Estimated by a model fitted to DFT

Within estimated r2SCAN+rVV10, Fm-3m Co2FeAl(110) on I4/mcm Ir3Si(110) is found to have a work of separation of 4.92 J/m². Fm-3m Pd(110) on P21/m HfSe3(001) was studied in estimated r2SCAN+rVV10 (remark: this method failed a lab check: work of separation), where its work of separation equals 1.77 J/m². the cubic AgBr(110)/PbFCl-type NdSF(001) interface was studied in estimated r2SCAN+rVV10, where its work of separation equals 0.69 J/m². I41/amd TiO2(101) on R3m Sb2TeSe2(0001) was studied in estimated r2SCAN+rVV10, where its work of separation equals 0.31 J/m². Within estimated r2SCAN+rVV10, the cubic Nb₃Pt(100)/hcp Er(101̄0) interface is found to have a work of separation of 3.53 J/m². the pyrochlore Bi₂Ir₂O₇(110)/M-LiTa₃O₈(110) interface was studied in estimated r2SCAN+rVV10 (remark: this method failed a lab check: work of separation), where its work of separation equals 0.77 J/m². the cubic BaMoO₃(111)/rocksaline MgMoN₂(0001) interface was studied in estimated r2SCAN+rVV10 (remark: this method failed a lab check: work of separation), where its work of separation equals 3.22 J/m². the monoclinic CuAl(112̄)/β-W(110) interface was studied in estimated r2SCAN+rVV10, where its work of separation equals 4.45 J/m². the cubic Ta₃Al₂C(100)/cubic Nb₃Al₂C(100) interface was studied in estimated r2SCAN+rVV10, where its work of separation equals 5.02 J/m². Within estimated r2SCAN+rVV10, the monoclinic Pt₃Si(110)/cubic Na₂Se(110) interface (remark: this method failed a lab check: work of separation) is found to have a work of separation of 1.17 J/m². the cubic CoGa(110)/β′-NbRu(111) interface was studied in estimated r2SCAN+rVV10, where its work of separation equals 4.14 J/m². Within estimated r2SCAN+rVV10, the hexagonal Ni₃N(112̄1)/orthorhombic TiGe₂(111) interface is found to have a work of separation of 3.09 J/m². Within estimated r2SCAN+rVV10, the bcc Na(110)/tetragonal YPO₄(110) interface (remark: this method failed a lab check: work of separation) is found to have a work of separation of 0.57 J/m². Within estimated r2SCAN+rVV10, the trigonal Ta₂C(101̄0)/cubic Nb₃Pt(100) interface is found to have a work of separation of 6.13 J/m². La(111) on TiAl-ended Ti3AlC(111) (antiperovskite structure) was studied in estimated r2SCAN+rVV10 (remark: this method has passed no lab check, and failed one on pairs that react), where its work of separation equals 2.52 J/m². Within estimated r2SCAN+rVV10, Fm-3m Co2FeAl(111) on Pm-3m TbMg(111) is found to have a work of separation of 3.27 J/m². the hcp Lu(101̄1)/antifluorite Rh₂P(111) interface was studied in estimated r2SCAN+rVV10, where its work of separation equals 3.87 J/m². Within estimated r2SCAN+rVV10, Pm-3m PrCd(100) on I-42d CuBSe2(101) (remark: this method failed a lab check: work of separation) is found to have a work of separation of 2.49 J/m². Within estimated r2SCAN+rVV10, the hexagonal Tm(101̄0)/tetragonal CuMnAs(001) interface is found to have a work of separation of 3.31 J/m². Within estimated r2SCAN+rVV10, SrF₂(110) covered by Cu(001) (remark: this method failed a lab check: a work of adhesion's change between two substrates) is found to have a work of separation of 0.44 J/m². Within estimated r2SCAN+rVV10, the monoclinic Pt₆Si₅(001)/cubic Cs₂PtCl₆(111) interface (remark: this method failed a lab check: work of separation) is found to have a work of separation of 0.7 J/m². Ti-ended Ti₃AlC₂(0001) covered by Re(0001) was studied in estimated r2SCAN+rVV10 (remark: this method has passed no lab check, and failed one on pairs that react), where its work of separation equals 5.17 J/m². Within estimated r2SCAN+rVV10, the hexagonal V₂AlC(101̄0)/tetragonal WSi₂(001) interface is found to have a work of separation of 2.53 J/m². Within estimated r2SCAN+rVV10, Fddd TiGe2(001) on Cmc21 Ge2ON2(100) (remark: this method failed a lab check: work of separation) is found to have a work of separation of 2.75 J/m². Within estimated r2SCAN+rVV10, the hexagonal ZrNi₃(101̄1)/tetragonal TmOI(001) interface (remark: this method failed a lab check: work of separation) is found to have a work of separation of 1.01 J/m². YPO₄(100) covered by Au(001) was studied in estimated r2SCAN+rVV10 (remark: this method failed a lab check: a work of adhesion's change between two substrates), where its work of separation equals 0.67 J/m². Within estimated r2SCAN+rVV10, the cubic Ca(100)/PbFCl-type BaHCl(001) interface (remark: this method failed a lab check: work of separation) is found to have a work of separation of 0.27 J/m². Within estimated r2SCAN+rVV10, P4/mcc NbTe4(100) on P63/mmc MnSb(10-10) is found to have a work of separation of 0.67 J/m². the hexagonal TaS₂(0001)/orthorhombic Sn₂S₃(001) interface was studied in estimated r2SCAN+rVV10 (remark: this method failed a lab check: work of separation), where its work of separation equals 0.29 J/m². Pm-3m ScRh3(111) on P63/mmc Ti3Al(10-10) was studied in estimated r2SCAN+rVV10, where its work of separation equals 5.2 J/m². the cubic RuAl(100)/bcc Cr(111) interface was studied in estimated r2SCAN+rVV10, where its work of separation equals 6.25 J/m². the tetragonal WSi₂(001)/cubic HfRu(110) interface was studied in estimated r2SCAN+rVV10, where its work of separation equals 4.43 J/m².